| Formula | Space group | Functional | Plasma energy ħω_p [eV] |
|---|---|---|---|
| Mn₂InCrS₆ | C2/m | ML-r²SCAN+rVV10 | 1.19 |
| Np₄NiIr₄Pt₃ | Imma | ML-r²SCAN | 2.19 |